Estimates, from a fitted model

# ML-estimated band gap [eV]; ML-estimated Debye temperature [kelvin]; ML-estimated average atomic volume [Å³ per atom]; ML-estimated low-frequency dielectric constant; ML-estimated modulus of compression [GPa]
Rb<sub>0.95</sub>Na<sub>0.05</sub>Cl = 8.15 171 35.2 5.0 16.8
Rb<sub>2</sub>TeCuBr<sub>6</sub> = 1.60 134 33.1 10.3 18.5
GdHo<sub>3</sub>Se<sub>6</sub> = 1.37 230 25.4 18.1 69
MgAl2Se4 (space group Pnma) = 3.33 285 23.0 10.0 53
Co<sub>0.53</sub>Ni<sub>0.47</sub>TiO<sub>3</sub> = 2.26 564 10.26 19.3 179
Cd<sub>6</sub>In<sub>15</sub>P<sub>9</sub>Se<sub>4</sub>S<sub>11</sub> = 1.64 219 25.1 12.0 48.2
N<sub>4</sub>O<sub>3</sub>Se<sub>4</sub> = 2.78 182 17.34 6.7 16.0
PSCl = 3.11 189 25.1 8.6 11.8